ML-r²SCAN predicts that cubic K₂PtGa (P4̄3m) has a shear modulus of 4.69 GPa.
ML-r²SCAN gives rhombohedral Y₂RuPbIn₄ (R3m) a bulk modulus of 74 GPa.
ML-r²SCAN predicts that FeAsP (P21/c) has a hole mass of 2.12 m_e.
ML-r²SCAN predicts that monoclinic In₅Cr₄O (C2/m) has a plasma frequency of 2.65 eV.
ML-HSE06 predicts that tetragonal Mn₃O₄ (I4₁/amd) has an estimated band gap of 2.69 eV.
ML-r²SCAN+rVV10 predicts that B-terminated AlB₂(101̄4) (aluminium diboride structure) covered by Sb(0001) (remark: this method failed a lab check) has a work of separation of 0.79 J/m².
ML-r²SCAN gives Cu2(PSe4)F (C2/c) (at 300 K) an isotopically pure lattice thermal conductivity of 0.70 W/(m K).
ML-r²SCAN+U predicts that monoclinic MgNiGa₂Cr₂O₈ (C2) has a shear modulus of 84 GPa.